Rough figures, taken from calculations and perturbed at random

When the (S_{O} + Li_{Zn}) complex in wurtzite ZnO is calculated with approximate HSE06, the (+/−) level relative to the valence band maximum is 1 eV. When the (S_{N} + B_{Al}) complex in w-AlN is calculated with approximate HSE06, the (+/−) level relative to the valence band maximum is 5.21 eV. When the (Mg_{Hf} + Lu_{Hf}) complex in monoclinic HfO2 (space group P2_1/c) is calculated with approximate HSE06 (remark: the host may rearrange around Lu_Hf–Mg_Hf(0)), the E_b (isolated defects minus complex) for neutral defects is 0.44 eV. When Ga vacancy in beta-Ga2O3 (space group C2/m) is calculated with approximate HSE06 (remark: v_Ga(+2) can rearrange into a lower defect; the host may rearrange around v_Ga(+2); v_Ga(+1) can rearrange into a lower defect; the host may rearrange around v_Ga(+1); v_Ga can rearrange into a lower defect), the (2+/+) level relative to the valence band maximum is 0.14 eV. We ran approximate HSE06 on Si on C's site next to a vacancy of C in 4H-SiC (space group P63mc) (remark: Si_C–v_C can rearrange into a lower defect) and found that its (0/−) level relative to the valence band maximum is 2.63 eV. When Cl migration by the vacancy mechanism in ZrO2 (space group P21/c) (monoclinic, on O's site, paired with a vacancy of O, charge +1) is calculated with approximate HSE06 (remark: At the highest saddle the closed shell isn't the lowest electronic state), the 2D migration barrier in the (1 0 0) plane is 2.72 eV. We ran approximate HSE06 on F on O's site next to P on Si's site in HfSiO4 (space group I41/amd) and found that its (0/4−) level's depth below the conduction band minimum is 0.73 eV. We ran approximate HSE06 on the (Sn_{Ga} + Cd_{Ga}) complex in wurtzite GaN and found that its E_b (isolated defects minus complex) for neutral defects is 2.91 eV. When Mo on In's site next to interstitial F in bixbyite In2O3 (space group Ia-3) is calculated with approximate HSE06 (remark: Mo_In–F_i(+2) is lower with its parts further apart; F_i can rearrange into a lower defect), the E_b (isolated defects minus complex) for Fermi level in the middle of the gap is 1.37 eV. We ran approximate HSE06 on Ge on Si's site next to S on O's site in alpha-quartz SiO2 (space group P3221) and found that its (0/−) level relative to the valence band maximum is 7.12 eV. We ran approximate r2SCAN on v_{Ni}-mediated Mn_{Ni} diffusion in orthorhombic NiSi and found that its E_m (3D) is 2.47 eV. We ran approximate HSE06 on N_{i} migration in rhombohedral YOF (3- charge state) (remark: In r2SCAN a form with the displaced host atom further from the guest, or the host further rearranged, lies up to 0.5 eV below the lowest compact form; In r2SCAN the search met a form with two or more host atoms on other elements' sites, 1.3 eV under the path's top) and found that its 2D migration barrier in the (0 0 1) plane is 2.54 eV. When the (Si_{B} + Si_{B}) complex in cubic BAs (space group F-43m) is calculated with approximate HSE06, the E_b (isolated defects minus complex) for (Si_{B}-Si_{B}) (q = 0) from Si_{B} (q = +1) + Si_{B} (q = +1) + 2 e⁻ is -0.14 eV. We ran approximate HSE06 on La on Ca's site next to interstitial H in CaF2 (space group Fm-3m) (remark: the host may rearrange around La_Ca–H_i(-2); the host may rearrange around La_Ca(-1)) and found that its E_b (isolated defects minus complex) for (La_{Ca}-H_{i}) (q = -2) from La_{Ca} (q = -1) + H_{i} (q = -1) is -0.12 eV. We ran approximate HSE06 on the (Sb_{Sn} + In_{Sn}) complex in rutile SnO2 (space group P4_2/mnm) and found that its E_b (isolated defects minus complex) for (In_{Sn}-Sb_{Sn}) (q = 0) from In_{Sn} (q = -1) + Sb_{Sn} (q = +1) is -0.3 eV. When a vacancy of Ge next to a vacancy of Ge in zinc-blende SiGe (space group F-43m) (an ordered alloy) is calculated with approximate HSE06 (remark: v_Ge–v_Ge(-2) can rearrange into a lower defect; a lower state of v_Ge–v_Ge(-2) may be missing; v_Ge(-1) can rearrange into a lower defect), the E_b (isolated defects minus complex) for (v_{Ge}-v_{Ge}) (q = -2) from v_{Ge} (q = -1) + v_{Ge} (q = -1) is 1.6 eV.